Compound, Method, Remark, Static dielectric constant
melt-quenched amorphous silicon lanthanum magnesium potassium oxide (Si₀.₆₂La₀.₂Mg₀.₀₉K₀.₀₉O₁.₆₇₅), ML-r²SCAN, a learned potential made the glass, 8
melt-quenched amorphous tantalum boron oxide (Ta₀.₆₈B₀.₃₂O₂.₁₈), ML-r²SCAN, a learned potential made the glass, 14
melt-quenched amorphous zinc lanthanum magnesium boron oxide (Zn₀.₆₆La₀.₂₃Mg₀.₀₆B₀.₀₅O₁.₁₄), ML-r²SCAN, a learned potential made the glass, 16
amorphous N52Co30H18 at 2.062 g/cm³, ML-r²SCAN, a learned potential made the glass, 12
amorphous Mg94Zr6 oxide, ML-r²SCAN, a learned potential made the glass, 11
"melt-quenched amorphous Ba-S-Te (42 at.% S and 12 at.% Te, balance Ba)", ML-r²SCAN, a learned potential made the glass, 16
"melt-quenched amorphous Si-Se-As (34 at.% Se and 26 at.% As, balance Si)", ML-r²SCAN, a learned potential made the glass, 9
melt-quenched amorphous zirconium yttrium titanium oxide (Zr₀.₅₆Y₀.₂₃Ti₀.₂₁O₁.₈₈₅), ML-r²SCAN, a learned potential made the glass, 23
melt-quenched amorphous lanthanum hafnium scandium oxide (La₀.₆₃Hf₀.₂₄Sc₀.₁₃O₁.₆₂), ML-r²SCAN, a learned potential made the glass, 24
amorphous Al50Si29Ge21 oxide, ML-r²SCAN, a learned potential made the glass, 6.6
melt-quenched amorphous silicon zinc oxide (Si₀.₅Zn₀.₅O₁.₅), ML-r²SCAN, a learned potential made the glass, 7.4
melt-quenched amorphous Zn-Ge-O (cation ratio Zn:Ge = 82:18), ML-r²SCAN, a learned potential made the glass, 12
melt-quenched amorphous boron aluminum zirconium oxide (B₀.₇₃Al₀.₁₄Zr₀.₁₃O₁.₅₆₅), ML-r²SCAN, a learned potential made the glass, 5.7
melt-quenched amorphous zinc tungsten indium silicon oxide (Zn₀.₄₈W₀.₂₄In₀.₁₇Si₀.₁₁O₁.₆₇₅), ML-r²SCAN, a learned potential made the glass, 12
melt-quenched amorphous silicon germanium boron zirconium oxide (Si₀.₅Ge₀.₂₃B₀.₁₄Zr₀.₁₃O₁.₉₃), ML-r²SCAN, a learned potential made the glass, 5.3
amorphous Ni54Si46 oxide, ML-r²SCAN, a learned potential made the glass, 7.1
amorphous Al73B27 oxide, ML-r²SCAN, a learned potential made the glass, 7.2
melt-quenched amorphous gallium silicon phosphorus oxide (Ga₀.₆₁Si₀.₂₉P₀.₁O₁.₇₄₅), ML-r²SCAN, a learned potential made the glass, 7.4
amorphous Zn61Si23W16 oxide, ML-r²SCAN, a learned potential made the glass, 10
"melt-quenched amorphous Se-In-Te-Al (21 at.% In, 12 at.% Te and 10 at.% Al, balance Se)", ML-r²SCAN, a learned potential made the glass, 17
melt-quenched amorphous Ti-Nb-Si-O (cation ratio Ti:Nb:Si = 76:16:8), ML-r²SCAN, a learned potential made the glass, 26
melt-quenched amorphous Hf-doped TiO₂ (18 cation % Hf), ML-r²SCAN, a learned potential made the glass, 29
amorphous Te13Ge16Se63S8, ML-r²SCAN, a learned potential made the glass, 10
amorphous Co63Bi37 oxide, ML-r²SCAN, a learned potential made the glass, 19